Estimated by a model fitted to DFT

Within ML-predicted r²SCAN+rVV10, Hf(0001) with a Pd3Sn(100) overlayer is found to have a work of separation W_sep of 5.18 J/m².